Crystal, Symmetry, Functional, Lowest bulk plasmon energy [eV]
Co₂NiAl₄, "R3̄m, No. 166", ML-r²SCAN, 18.6